ML estimates for materials that may not exist:

When Tl2CuCdScTe4 (C2/m) (evaluated at temperature T = 300 K) is calculated with ML-DFT-r2SCAN, the isotopically pure lattice thermal conductivity is 0.40 W/(m K).
When Cs2PtAs2 (P63) is calculated with ML-DFT-r2SCAN, the mean lattice thermal conductivity with one isotope of each element at 300 K by the Boltzmann equation in r2SCAN is 0.42 W/(m K).
We ran ML-DFT-r2SCAN on NaIO2 (P63/mmc) and found that its mean lattice thermal conductivity with one isotope of each element at 300 K by the Boltzmann equation in r2SCAN is 2.14 W/(m K).
We ran ML-DFT-r2SCAN on Th3Al3In5N12 (C2) (evaluated at temperature T = 300 K) and found that its isotopically pure lattice thermal conductivity is 6.1 W/(m K).
When Ag2CdSiS4 (I-4) (temperature: 300) is calculated with ML-r²SCAN+rVV10, the mean lattice thermal conductivity with one isotope of each element at 300 K by the Boltzmann equation in r2SCAN is 0.48 W/(m K).
We ran ML-r²SCAN+U on Ti2MnZn2HgO9 (Cm) (evaluated at temperature T = 300 K) and found that its isotopically pure lattice thermal conductivity is 3.9 W/(m K).
When Mg3TeS2 (Cc) is calculated with ML-r²SCAN+rVV10, the mean lattice thermal conductivity with one isotope of each element at 300 K by the Boltzmann equation in r2SCAN is 8.8 W/(m K).
When ordered NaMg2In0.8Ga0.2Te4 (Pmn21) (evaluated at temperature T = 300 K) is calculated with ML-r²SCAN+rVV10, the isotopically pure lattice thermal conductivity is 0.97 W/(m K).
We ran ML-DFT-r2SCAN on Tl2Ba2Mn11Bi2F34 (P-1) and found that its mean lattice thermal conductivity with one isotope of each element at 300 K by the Boltzmann equation in r2SCAN is 0.91 W/(m K).
When Ba2MgSnS5 (Cmc21) (evaluated at temperature T = 300 K) is calculated with ML-r²SCAN+rVV10, the isotopically pure lattice thermal conductivity is 1.39 W/(m K).
We ran ML-r²SCAN+U on Zn2Pb3O8 (P63mc) (evaluated at temperature T = 300 K) and found that its isotopically pure lattice thermal conductivity is 3.7 W/(m K).
We ran ML-r²SCAN+rVV10 on VTe6Cl3 (R-3c) (evaluated at temperature T = 300 K) and found that its isotopically pure lattice thermal conductivity is 1.04 W/(m K).
When Pb2GeTe3 (P3m1) (at 300 K) is calculated with ML-DFT-r2SCAN, the isotopically pure lattice thermal conductivity is 0.86 W/(m K).
We ran ML-r²SCAN+rVV10 on Sn3As2O8 (R-3c) (evaluated at temperature T = 300 K) and found that its isotopically pure lattice thermal conductivity is 1.15 W/(m K).
We ran ML-DFT-r2SCAN on Be2CdMoN4 (I-42m) (at 300 K) and found that its isotopically pure lattice thermal conductivity is 17.0 W/(m K).
We ran ML-r²SCAN+rVV10 on Sr2WO5 (Cmcm) (at 300 K) and found that its isotopically pure lattice thermal conductivity is 3.3 W/(m K).
When ordered Mg0.75Zn0.25S (P21212) (temperature: 300) is calculated with ML-r²SCAN+rVV10, the mean lattice thermal conductivity with one isotope of each element at 300 K by the Boltzmann equation in r2SCAN is 13.3 W/(m K).
When TaBe3Hg3GeO10 (P-1) (evaluated at temperature T = 300 K) is calculated with ML-DFT-r2SCAN, the isotopically pure lattice thermal conductivity is 3.22 W/(m K).
When Fe5MoO9F4 (C2/c) (evaluated at temperature T = 300 K) is calculated with ML-r²SCAN+U, the isotopically pure lattice thermal conductivity is 4.3 W/(m K).
We ran ML-r²SCAN+rVV10 on ordered Hg0.2Mg0.8Te (I-4) (temperature: 300) and found that its mean lattice thermal conductivity with one isotope of each element at 300 K by the Boltzmann equation in r2SCAN is 2.09 W/(m K).
We ran ML-DFT-r2SCAN on Cd6Hg3GeTe9Se2 (Fdd2) (evaluated at temperature T = 300 K) and found that its isotopically pure lattice thermal conductivity is 0.50 W/(m K).
When CsAuSe (R-3c) (evaluated at temperature T = 300 K) is calculated with ML-r²SCAN+rVV10, the isotopically pure lattice thermal conductivity is 0.66 W/(m K).
When Ba3CaS4 (Cmmm) (at 300 K) is calculated with ML-r²SCAN+rVV10, the isotopically pure lattice thermal conductivity is 3.8 W/(m K).
We ran ML-DFT-r2SCAN on CaCu3Ga2Sb2O12 (Pn-3) (evaluated at temperature T = 300 K) and found that its isotopically pure lattice thermal conductivity is 9.5 W/(m K).